## BeInBS4 in I-4
ML-r2SCAN results
εs: 9

## BaCaGa3 in Cmcm, (001) surface
ML-r2SCAN+rVV10 results
vacuum work function: 2.8 eV

## RbZnIn2P3 in P2_1
ML-r2SCAN results
electronic part of the relative permittivity (εel): 9

## CuTe(001) [Pmmn]/Rh2S3(100) [Pbcn]
ML-r2SCAN+rVV10 with HSE06 band edges results
remark: this method failed a lab check
n-type SBH: 0.7 eV